According to ML-r2SCAN, CsSEr2Ir10Ge4 (P4/mmm) (remark: 4f moments left out) has a magnetic moment per atom of 0.000 μB/atom.

At the ML-r2SCAN level, LaO6Ra2Sb (Fm-3m, no. 225) (300 K) shows a percent 4-phonon contribution to τ⁻¹ of heat-carrying phonons of 25.4.

At the ML-HSE06, of the electrons alone, at long wavelengths level, K3LiO12Sb4 (Pm, no. 6) shows a n of 1.81.

At the ML-r2SCAN level, a neutral S vacancy in HgMg2S3 (R-3m) shows a net moment change per monovacancy (ΔM_vac) of 0.001 μB.